Approximate values from a learned model for materials that may not exist:

| Compound | Symmetry | Case | Method | Isotropic average of the lattice thermal conductivity tensor at 300 K without isotopic disorder (phonon Boltzmann equation, r2SCAN meta-GGA) [W/(m·K)] |
|---|---|---|---|---|
| cubic sodium chlorate | - | temperature: 300 | ML-DFT (r2SCAN) | 1.3 |
| monoclinic strontium metavanadate | C2/m | temperature: 300 | ML-DFT (r2SCAN) | 3.0 |